Machine-learning estimates, not calculations

- Pmmn RuB2(110) on I-42m Ag2ZnSnS4(001): estimated r²SCAN+rVV10 (remark: this method failed a lab check: work of separation) ideal work of separation (W_sep) 1.09 J/m^2
- tetrapalladium sulfide (110)/YbHg(100) interface: estimated r²SCAN+rVV10 ideal work of separation (W_sep) 3.71 J/m^2
- SrNbO3(100)/platinum(110) interface: estimated r²SCAN+rVV10 ideal work of separation (W_sep) 4.05 J/m^2
- manganese arsenide (10-10)/nickel(II) sulfide (11-20) interface: estimated r²SCAN+rVV10 ideal work of separation (W_sep) 1.28 J/m^2
- potassium bromate (11-20)/silver aluminum sulfide (110) interface: estimated r²SCAN+rVV10 ideal work of separation (W_sep) 0.71 J/m^2
- zinc(0001)/chromium dioxide (101) interface: estimated r²SCAN+rVV10 ideal work of separation (W_sep) 1.76 J/m^2
- diplatinum silicide (101)/aluminum arsenide (111)B interface: estimated r²SCAN+rVV10 (remark: this method failed a lab check: work of separation) ideal work of separation (W_sep) 2.28 J/m^2
- Pm-3m AuZn(110) on C2/m Nb2Se(100): estimated r²SCAN+rVV10 ideal work of separation (W_sep) 1.9 J/m^2